Machine-learning estimates, not calculations

monoclinic HfO2 (space group P21/c), As on O's site next to Lu on Hf's site
functional: estimated HSE06
remark: shallow levels aren't counted
+6/+4 ionization level above the VBM: 1.1 eV